Output of a DFT surrogate for possibly hypothetical materials.

ML-r2SCAN gives the (11-6) surface of InTaO4 (C2/m) (from the bulk band edges) an ionization energy of 7.35 eV.
ML-HSE06 predicts that the (010) surface of Mn3Si2O9 (Cm, No. 8) (from the bulk band edges) has an ionization energy of 7.64 eV.
ML-r2SCAN gives the (010) surface of Ba7CdSn12O32 (Cm, No. 8) (from the bulk band edges) an ionization energy of 5.81 eV.
ML-r2SCAN predicts that the (11-23) surface of Zn3Si2GeSe3S6 (R-3) (from the bulk band edges) has an ionization energy of 6.49 eV.